Values estimated by a neural network for real and hypothetical materials (not first-principles results).

## In2MgTe2S2 (space group R-3m)
ML-r2SCAN+rVV10 results
Debye temperature T_D: 193 K

## Pt4MnSc (space group F-43m)
ML-r2SCAN results
average interband dielectric loss factor ε″ over the 800–2500 nm band: 44.7

## GeS3 (space group C2), temperature: 300 K
ML-r2SCAN+rVV10 results
median mean free path of heat carriers: 16.8 nm

## Er2HfO5 (space group P21/c)
ML-PBEsol results
ionic dielectric constant: 15.0

## CrPS3 (space group Pnma)
ML-r2SCAN+rVV10 results
elastic constant C66: 32.9 GPa

## BeSnN2 (space group P3m1)
ML-r2SCAN results
zero-point energy: 85 meV/atom

## Si0.40625Ge0.59375/Si0.875Ge0.125 on Si0.40625Ge0.59375(001)
ML-HSE06 + SOC results
predicted energy gap of Si0.875Ge0.125: 0.76 eV

## a-Co35H28N16Si21 (ρ = 2.416 g/cm³)
ML-r2SCAN+rVV10 results
remark: a learned potential made the glass; the potential biases the coordination
mean number of nearest neighbours: 5.5

## IrCd7ZnAl7 (space group P4/nmm)
ML-r2SCAN+rVV10 results
elastic constant C12: 57 GPa

## LuYO4 (space group Cm)
ML-r2SCAN shifted to the HSE06 gap results
optical absorption edge at 10 μm⁻¹ (direct transitions only): 6.33 eV

## CoZrAs2 (space group P4/nmm)
ML-r2SCAN results
degree of transport spin polarisation: 12 %

## RbLiO (space group Pnma), (101) surface
ML-r2SCAN results
average surface stress (f_xx + f_yy)/2 (positive in tension): 0.46 N/m

## Ag3SbSe4 (space group P-43m)
ML-r2SCAN+rVV10 results
interband ε_2 at 3 eV: 5.47

## Rh2Ni2W3 (space group Cmmm)
ML-r2SCAN results
ε_2 at 633 nm: 35.1

## Ni2FeTh (space group P4/mmm)
ML-r2SCAN results
magnitude of the spin polarization at the Fermi level: 3.4 %

## CsS(010) surface (space group P212121)
ML-r2SCAN+rVV10 results
predicted band gap energy at the crystal face: 1.80 eV